1. ScCuGa₄ (space group P4/mmm): ML-r2SCAN room-temperature resistivity 14.9 μΩ cm
2. strontium indate (space group Fd3̄m): ML-r2SCAN high-frequency dielectric constant ε∞ 3.74
3. RhSn₂ contact to CdZnTe₂ (110): ML-r2SCAN with HSE06 band edges (remark: this method failed a lab check) n-type Schottky barrier 0.69 eV
4. RuSi₂As (space group R3m): ML-r2SCAN+rVV10 rigidity modulus 38.3 GPa
5. Ti2FeSb2 (space group P-6m2): ML-LDA estimated Eg 0.00 eV
6. Th₁₄SbAs₆Te₇N₇ (space group P3): ML-r2SCAN+rVV10 B0 79 GPa
7. Al (111) on LiNbO₃ (112̄0) (lithium niobate structure): ML-r2SCAN+rVV10 (remark: this method failed a lab check) separation work 1.15 J m⁻²
8. V₃Ge contact to SiGe (100): ML-r2SCAN with HSE06 band edges (remark: this method failed a lab check) n-type Schottky barrier 0.64 eV
9. La4Pd2ThTe8 (space group P21): ML-HSE06 estimated Eg 1.21 eV
10. C₁₂H₁₁NO₃ (space group P1̄): ML-HSE06 estimated Eg 3.44 eV
11. Fm-3m BaTe(100) on Fm-3m ZrN(100): ML-r2SCAN+rVV10 (remark: this method failed a lab check) ideal work of separation (W_sep) 0.74 J m⁻²
12. (211) EuTb₂S₄ surface (space group I4̄2d), from the bulk band edges: ML-r2SCAN+rVV10 (remark: 4f levels left out) IP 3.63 eV
13. TiNb3Rh5S5 (space group P2): ML-HSE06 estimated Eg 0.00 eV
14. amorphous Sn56Al25In19 oxide: ML-r2SCAN (remark: a learned potential made the glass) low-frequency dielectric constant 13.7
15. Zn (0001)/Sb₂Te₃ monolayer junction: ML-r2SCAN+rVV10 with HSE06 band edges (remark: this method failed a lab check) n-type Schottky barrier -0.18 eV
16. BaSrNiGe (space group R3m), interstitial strontium diffusion, path: the easiest: ML-r2SCAN on a learned potential's paths diffusion energy barrier 0.41 eV
17. Ba₂SrGa₂O₈ (space group I4̄2d): ML-r2SCAN hole effective mass mh* 7.7 m₀
18. crystalline W3Zr on amorphous ZrO2 with 4.5 O/nm² between them: ML-r2SCAN (remark: a learned potential made the glass; this method failed a lab check) effective work function (EWF) 3.88 eV
19. NpPtTe (space group F4̄3m): ML-r2SCAN hole effective mass mh* 0.75 m₀
20. MgZr₃B₄C₂ (space group R3̄m): ML-PBEsol room-temperature resistivity 18.8 μΩ cm
21. Ga₄FeCo₇Ni₇Rh (space group P3̄m1): ML-r2SCAN estimated Eg 0.00 eV
22. Pm-3m YMg(110) on Fm-3m Cu(111), fit 4: ML-r2SCAN+rVV10 (remark: this method failed a lab check) ideal work of separation (W_sep) 2.82 J m⁻²
23. silver metavanadate (space group Cm), zirconium-for-vanadium substitution (Zr(V)): an ML model of the study of a defect (r2SCAN, against HSE06's band edges) (remark: further charges may be stable) defect formation energy E_f (EF at midgap, most favorable chemical potentials) 1.75 eV
24. Se-As-Sb glass (24 at.% As and 23 at.% Sb, balance Se): an ML model of a learned potential mass density 4.79 g/cm^3